Machine-learning estimates for possibly hypothetical materials (not calculations):

monoclinic TiB2O5 in P21/c, #14 | ML-r2SCAN | elastic constant (C33) 437 GPa